Surrogate-model predictions

monoclinic HfO2, F interstitial beside K at a Hf site by ML-estimated HSE06 => neutral complex dissociation energy 1.85 eV
θ-Al2O3, Mn on Al's site next to interstitial K by ML-predicted HSE06 (remark: shallow levels aren't counted) => transition level above valence band (+2/+1) 1.24 eV
4H-SiC, complex of F replacing a C atom and Sb in place of one C atom by surrogate HSE06 => energy gain upon F_C(+1) + Sb_C(+1) → F_C–Sb_C(+2) 0.97 eV